* Pt$_3$Pd$_2$Sn$_2$Al$_4$ [P$\bar{4}$m2]: ML-r2SCAN+rVV10 heat of formation -0.8 eV per atom
* GaPt$_2$Sc [C2/m]: ML-r2SCAN meta-GGA heat of formation -1.1 eV per atom
* ZnCaPF [R$\bar{3}$m]: ML-r2SCAN meta-GGA heat of formation -2.1 eV per atom
* GaIr3Si [P-62m]: ML-r2SCAN meta-GGA heat of formation -0.4 eV per atom
* La6In2Fe11Pd8 [I4/mmm]: ML-r2SCAN meta-GGA heat of formation -0.3 eV per atom
* Tb5In10Ni2Pt15 [R3m]: ML-r2SCAN meta-GGA heat of formation -0.8 eV per atom
* Cd$_3$Zn$_8$PbS$_{12}$ [P1]: ML-r2SCANh heat of formation -0.9 eV per atom
* AuRh$_6$Pt$_8$PdIr [Immm]: ML-r2SCAN meta-GGA heat of formation 0.0 eV per atom
* LaIn2Au7 [Cmmm]: ML-r2SCAN meta-GGA heat of formation -0.4 eV per atom
* C9H18Cl4Cs3O2P3 [P-1]: ML-r2SCAN+rVV10 heat of formation -0.6 eV per atom
* Zn$_7$Pd$_{12}$Y$_2$ [P$\bar{3}$]: ML-r2SCAN meta-GGA heat of formation -0.6 eV per atom
* Ac$_3$YK$_4$O$_8$ [P$\bar{4}$]: ML-r2SCAN meta-GGA heat of formation -2.8 eV per atom